Machine-learning estimates, not calculations

Cu(111) on ZnO(10−10) (wurtzite structure) by surrogate r2SCAN+rVV10 (remark: this method failed a lab check: a work of adhesion's change between two substrates) → work of separation W_sep 1.6 J/m2
I4/mmm TiH2(112) on Pnma SrTa2O6(100) by surrogate r2SCAN+rVV10 (remark: this method failed a lab check: work of separation) → work of separation W_sep 1.45 J/m2
ZrH2 (112) (I4/mmm) on top of GeAsSe (001) (Pnna) by surrogate r2SCAN+rVV10 (remark: this method failed a lab check: work of separation) → work of separation W_sep 0.96 J/m2
V3Si (100) (Pm-3n) on top of BaTiO3 (100) (P4mm) by surrogate r2SCAN+rVV10 (remark: this method failed a lab check: work of separation) → work of separation W_sep 2.56 J/m2
Pnma Ir2Si(010) on Fm-3m HoS(100) by surrogate r2SCAN+rVV10 → work of separation W_sep 2.29 J/m2
ThN (111) (Fm-3m) on top of MoO3 (100) (Pnma) by surrogate r2SCAN+rVV10 (remark: this method failed a lab check: work of separation) → work of separation W_sep 5.53 J/m2
Zn(0001) on Li2CO3(001) (zabuyelite structure) by surrogate r2SCAN+rVV10 (remark: this method failed a lab check: a work of adhesion's change between two substrates) → work of separation W_sep 0.28 J/m2
HfRu (110) (Pm-3m) on top of Ta (110) (Im-3m) by surrogate r2SCAN+rVV10 → work of separation W_sep 5.46 J/m2
P4bm Ba2TiSi2O8(100) on R-3c Ga2O3(0001) by surrogate r2SCAN+rVV10 → work of separation W_sep 1.25 J/m2
Ca2AsI (0001) (R-3m) on top of GaSb (110) (F-43m) by surrogate r2SCAN+rVV10 → work of separation W_sep 0.17 J/m2
HfMo2 (100) (Fd-3m) on top of ZrAl3 (001) (I4/mmm) by surrogate r2SCAN+rVV10 → work of separation W_sep 3.88 J/m2
Mn5Ge3 (10-10) (P63/mcm) on top of Zr3Al3C5 (0001) (P63/mmc) by surrogate r2SCAN+rVV10 → work of separation W_sep 2.18 J/m2
CuSe2 (101) (Pnnm) on top of OsAl2 (001) (I4/mmm) by surrogate r2SCAN+rVV10 (remark: this method failed a lab check: work of separation) → work of separation W_sep 2.08 J/m2
Fm-3m Ca(110) on P63/mmc Ti(10-11) by surrogate r2SCAN+rVV10 → work of separation W_sep 1.75 J/m2
Ni2Si (001) (Pnma) on top of Hf5Te4 (110) (I4/m) by surrogate r2SCAN+rVV10 → work of separation W_sep 2.08 J/m2
TaN (10-11) (P-6m2) on top of Co (10-10) (P63/mmc) by surrogate r2SCAN+rVV10 → work of separation W_sep 5.05 J/m2